# Machine-learning estimates for known or invented materials

compound; method; work of separation without relaxation [J/m^2]
monolayer GeS on Pt3Sn(111); ML-r²SCAN+rVV10; 1.75
Bi(01-12)–PdS2 monolayer interface; ML-r²SCAN+rVV10; 0.37
monolayer BiOCl on Ru(10-10); ML-r²SCAN+rVV10; 0.71
Pt(110)–phosphorene monolayer interface; ML-r²SCAN+rVV10; 3.75